Estimated by a model fitted to DFT

surrogate r²SCAN+rVV10 run on tetragonal TiAl(110) deposited on cubic PdGa(110) finished: work of interfacial separation = 3.02 J/m²
surrogate r²SCAN+rVV10 run on tetragonal CoGa3(100) deposited on hexagonal YSi2(10-10) finished: work of interfacial separation = 2.4 J/m²
surrogate r²SCAN+rVV10 run on cubic Mo(110) deposited on cubic Cs2TeBr6(111) (remark: this method failed a lab check: work of separation) finished: work of interfacial separation = 1.34 J/m²
surrogate r²SCAN+rVV10 run on Cmcm SrSn(010) on P63mc GaN(11-20) (remark: this method failed a lab check: work of separation) finished: work of interfacial separation = 0.9 J/m²
surrogate r²SCAN+rVV10 run on R-3c Cr2O3(01-12) on P42/mmc PtS(112) finished: work of interfacial separation = 1.11 J/m²
surrogate r²SCAN+rVV10 run on orthorhombic NiB(111) deposited on rhombohedral SrCN2(01-12) (remark: this method failed a lab check: work of separation) finished: work of interfacial separation = 0.86 J/m²
surrogate r²SCAN+rVV10 run on cubic Ir3Ge7(110) deposited on rhombohedral RbPrSe2(10-14) (remark: this method failed a lab check: work of separation) finished: work of interfacial separation = 0.88 J/m²
surrogate r²SCAN+rVV10 run on hexagonal Ru2B3(10-10) deposited on cubic CsBr(110) (remark: this method failed a lab check: work of separation) finished: work of interfacial separation = 0.59 J/m²
surrogate r²SCAN+rVV10 run on Pm-3m FeCo(110) on P42/mnm CrO2(100) finished: work of interfacial separation = 1.9 J/m²
surrogate r²SCAN+rVV10 run on Al-ended Ta2AlC(0001) with a Pt3Sn(111) overlayer (remark: this method has passed no lab check, and failed one on pairs that react) finished: work of separation (WoS) = 3.88 J/m²
surrogate r²SCAN+rVV10 run on cubic Al(100) deposited on cubic LaMg3(100) finished: work of interfacial separation = 1.82 J/m²
surrogate r²SCAN+rVV10 run on rhombohedral KErS2(0001) deposited on tetragonal TlInSe2(100) finished: work of interfacial separation = 0.25 J/m²
surrogate r²SCAN+rVV10 run on trigonal HfTe2(0001) deposited on hexagonal Sc2O2S(0001) (remark: this method failed a lab check: work of separation) finished: work of interfacial separation = 0.28 J/m²
surrogate r²SCAN+rVV10 run on cubic TmTl(100) deposited on hexagonal BaAg5(11-21) finished: work of interfacial separation = 2.11 J/m²
surrogate r²SCAN+rVV10 run on orthorhombic As2O5(100) deposited on orthorhombic FeAs2(101) finished: work of interfacial separation = 1.78 J/m²
surrogate r²SCAN+rVV10 run on tetragonal Mn2Au(001) deposited on tetragonal Gd2BiO2(103) finished: work of interfacial separation = 2.13 J/m²
surrogate r²SCAN+rVV10 run on cubic LaB6(111) deposited on cubic InP(110) (remark: this method failed a lab check: work of separation) finished: work of interfacial separation = 0.81 J/m²
surrogate r²SCAN+rVV10 run on In(101) on Sn-ended Zr2SnC(0001) (211 MAX structure) (remark: this method has passed no lab check, and failed one on pairs that react) finished: work of separation (WoS) = 1.42 J/m²
surrogate r²SCAN+rVV10 run on 4H SiC(0001)A deposited on rhombohedral RbDyO2(0001) finished: work of interfacial separation = 0.45 J/m²
surrogate r²SCAN+rVV10 run on cubic ThSe(100) deposited on rhombohedral GaF3(11-20) (remark: this method failed a lab check: work of separation) finished: work of interfacial separation = 1.89 J/m²
surrogate r²SCAN+rVV10 run on rhombohedral PtCoO2(0001) deposited on cubic SrCl2(111) (remark: this method failed a lab check: work of separation) finished: work of interfacial separation = 1.41 J/m²
surrogate r²SCAN+rVV10 run on TiB(210) with a La(111) overlayer (remark: this method has passed no lab check, and failed one on pairs that react) finished: work of separation (WoS) = 2.75 J/m²
surrogate r²SCAN+rVV10 run on cubic MgAu(110) deposited on tetragonal TeO2(100) (remark: this method failed a lab check: work of separation) finished: work of interfacial separation = 1.51 J/m²
surrogate r²SCAN+rVV10 run on hexagonal LaCu2(10-10) deposited on cubic K(111) finished: work of interfacial separation = 1.04 J/m²